According to ML-r2SCAN shifted to the HSE06 gap, monoclinic Li3IO4 (Pm, No. 6) has an Abbe number of 24.

According to ML-r2SCAN shifted to the HSE06 gap, tetragonal Ge10Si3O26 (P42/mnm, No. 136) has an Abbe number of 60.

According to ML-r2SCAN+rVV10 shifted to the HSE06 gap, N10H6O2S2 (P21/c) has an Abbe number of 39.

At the ML-r2SCAN shifted to the HSE06 gap level, triclinic Ga2AlLa3Ba6O15 (P-1, No. 2) shows an Abbe number of 39.

At the ML-r2SCAN shifted to the HSE06 gap level, monoclinic WMo2Al4Gd2O16 (C2/c, No. 15) shows an Abbe number of 14.

According to ML-r2SCAN+U shifted to the HSE06 gap, trigonal Ti4Ni15O24 (P-3m1, No. 164) has an Abbe number of 18.

At the ML-r2SCAN+U shifted to the HSE06 gap level, monoclinic MoLiGeO5 (C2/c, No. 15) shows an Abbe number of 11.

At the ML-r2SCAN shifted to the HSE06 gap level, orthorhombic FeLuH5 (Cmcm, No. 63) shows an Abbe number of 13.

According to ML-r2SCAN shifted to the HSE06 gap, monoclinic Pt2CdNa2O6 (C2/m, No. 12) has an Abbe number of 17.

According to ML-r2SCAN with independent particles and G0W0's gap, Ba6Sb2AsN (P21/c) has an Abbe number of 7.

At the ML-r2SCAN shifted to the HSE06 gap level, orthorhombic Ga2Sr2O5 (Imma, No. 74) shows an Abbe number of 34.

According to ML-r2SCAN shifted to the HSE06 gap, tetragonal Hg2Cs3Cl2F5 (I4/mmm, No. 139) has an Abbe number of 31.

At the ML-r2SCAN+rVV10 shifted to the HSE06 gap level, triclinic C18H12Cl2N2O4 (P-1, No. 2) shows an Abbe number of 13.

At the ML-r2SCAN+U shifted to the HSE06 gap level, monoclinic V6Sr3Sb4P2O30 (C2, No. 5) shows an Abbe number of 23.

According to ML-r2SCAN+rVV10 shifted to the HSE06 gap, tetragonal NiRbAsO4 (I4/mcm, No. 140) has an Abbe number of 43.

According to ML-r2SCAN+U shifted to the HSE06 gap, monoclinic VSr2F8 (P21/m, No. 11) has an Abbe number of 54.